Surrogate-model predictions

ML-HSE06 run on zinc-blende AlAs (space group F-43m), complex of the aluminum vacancy and a vacancy on the aluminum site finished: energy released by the reaction v_Al(-1) + v_Al(0) → v_Al–v_Al(-1) = 0.96 eV
surrogate hybrid DFT (HSE06) run on zinc-blende gallium monophosphide, Li in an interstitial position paired with vanadium in an interstitial position (remark: shallow levels aren't counted) finished: trap level Et − Ev (2+/1+) = 1.27 eV
estimated HSE06 run on monoclinic Ga2O3, substitutional Mo on the Ga sublattice paired with a F interstitial finished: complex binding energy, Mo_Ga(+2) + F_i(0) → Mo_Ga–F_i(+2) = 1.18 eV
estimated HSE06 run on crystalline InGaZnO4, with Ga and Zn ordered in rows, Fe_In-V_In pair (remark: shallow levels aren't counted) finished: transition level above valence band (+2/+1) = 0.12 eV
surrogate r2SCAN run on Si3N4, Nb_int(+2), β-phase finished: energy barrier for diffusion (excluding formation) = 1.22 eV
ML-estimated HSE06 run on wurtzite GaN, hafnium replacing a gallium atom beside calcium on the gallium site (remark: shallow levels aren't counted) finished: transition level below conduction band (+1/0) = 3.05 eV
estimated HSE06 run on m-HfO2, Nb_Hf substitutional defect paired with the Ag_Hf substitutional defect at nearest-neighbour distance finished: binding energy (positive if they attract) (Ag_Hf(-3) + Nb_Hf(+1) → Ag_Hf–Nb_Hf(-2)) = 0.97 eV
ML-estimated HSE06 run on C-type scandia, vanadium interstitial next to a K atom occupying a Sc lattice site (remark: shallow levels aren't counted) finished: (3+/+) defect level above the top of the valence band = 0.6 eV
surrogate HSE06 run on wurtzite AlN (space group P63mc), complex of a carbon atom occupying an aluminum site and magnesium on the aluminum site finished: binding energy, neutral complex from neutral partners = 4.29 eV
ML-predicted HSE06 run on rutile (TiO2), Be_Ti-Ga_Ti complex (remark: shallow levels aren't counted) finished: 0/-1 thermodynamic level (from VBM) = 0.49 eV
ML-estimated HSE06 run on 4H-SiC, Au_Si–V_Si pair in charge state -1 finished: diffusion barrier = 4.31 eV
ML-HSE06 run on CaF2 (space group Fm-3m), interstitial Ni atom adjacent to Cl at a site normally held by F finished: binding energy (positive if they attract) (Cl_F(0) + Ni_i(+2) → Cl_F–Ni_i(+2)) = 0.72 eV
ML-HSE06 run on 2H-WS2, one N atom in place of a host S atom in the first coordination shell of Y on the W sublattice finished: pair binding energy at total charge -1 = 0.56 eV
estimated HSE06 run on zinc-blende CdTe, nearest-neighbour configuration of C at a site normally held by Te and a single Cl atom replacing Te finished: complex binding energy for total charge -1 = 0.59 eV
ML-HSE06 run on cubic BN, Ge in place of one B atom next to an O atom occupying a N site finished: binding energy (positive if they attract) (Ge_B(-1) + O_N(-1) → Ge_B–O_N(-2)) = 3.1 eV
surrogate r2SCAN run on ZrO2 (space group P42/nmc), As migration by the interstitial mechanism, tetragonal, charge +3 finished: hopping barrier for long-range diffusion = 1.86 eV
estimated HSE06 run on 2H-MoS2 (space group P63/mmc), nearest-neighbor pair of rhenium on the molybdenum site and gallium in place of one molybdenum atom finished: binding energy (positive if they attract) (Ga_Mo(-2) + Re_Mo(0) → Ga_Mo–Re_Mo(-2)) = 1 eV
ML-estimated HSE06 run on cubic GaAs, complex of In at a Ga site and a Si atom occupying an As site finished: fixed-charge binding energy for In_Ga(0) + Si_As(-1) → In_Ga–Si_As(-1) = -0.04 eV
ML-HSE06 run on germanium, Bi at a Ge site next to a Mn interstitial finished: binding energy with pair and constituents neutral = 0.25 eV
ML-estimated HSE06 run on theta-Al2O3, Ga on Al's site next to interstitial N finished: neutral-state association energy = -0.09 eV
estimated HSE06 run on BeO (space group P63mc), migration of interstitial indium, wurtzite, charge +1 finished: diffusion barrier = 1.05 eV
surrogate HSE06 run on wurtzite ZnO, first-neighbour pair formed by the Li interstitial and a single Cr interstitial finished: binding energy (Fermi level at the valence band's top) = -1.19 eV
ML-HSE06 run on 2H-WSe2 (space group P63/mmc), Ga_Se-Li_W pair finished: binding energy for Ga_Se(0) + Li_W(0) → Ga_Se–Li_W(0) = 1.79 eV
surrogate HSE06 run on diamond, As_C-Mn_i pair finished: binding energy for As_C(+1) + Mn_i(+2) → As_C–Mn_i(+3) = -1.64 eV
estimated HSE06 run on bixbyite In2O3 (space group Ia-3), Mg_In-Te_O complex finished: charge-conserving binding energy for Mg_In(-1) + Te_O(+6) → Mg_In–Te_O(+5) = 3.54 eV
estimated HSE06 run on hexagonal lanthana (space group No. 164), complex formed by a Si-for-La substitution and a vanadium interstitial finished: binding energy (positive if they attract) (Si_La(+1) + vanadium_i(+1) → Si_La–vanadium_i(+2)) = 0.99 eV
estimated HSE06 run on Hf0.5Zr0.5O2 in hafnia's polar orthorhombic form, with Hf and Zr in alternate (001) planes, P substituting for Zr in the first coordination shell of the O monovacancy finished: E_B (neutral) = 1.27 eV
ML-HSE06 run on zinc-blende ZnS, C interstitial beside substitutional Fe on the Zn sublattice (remark: shallow levels aren't counted) finished: transition level below conduction band (+1/0) = 2.28 eV
surrogate r2SCAN run on zinc-blende InP, diffusing C interstitials, q = -2 finished: migration barrier = 1.28 eV
ML-predicted HSE06 run on diamond cubic Si (space group Fd-3m), Pt_Si-Cl_i pair finished: E_B (neutral) = 1.46 eV
estimated HSE06 run on rock-salt MgO, nearest-neighbour configuration of Zn on the Mg sublattice and substitutional Ge on the Mg site finished: energy released by the reaction Ge_Mg(+2) + Zn_Mg(0) → Ge_Mg–Zn_Mg(+2) = 0.24 eV
ML-estimated HSE06 run on fluorite CeO2, nearest-neighbour configuration of Y substituting for Ce and substitutional Sb on the Ce site (remark: shallow levels aren't counted) finished: transition level above valence band (0/-2) = 3.01 eV